At the ML-DFT-HSE06 level, FeSbP (Cmmm) shows a predicted band gap of 0.00 eV.

At the ML-DFT-HSE06 level, Cs₂RbAg₂GaS₄ (P2₁/c) shows a predicted band gap of 3.26 eV.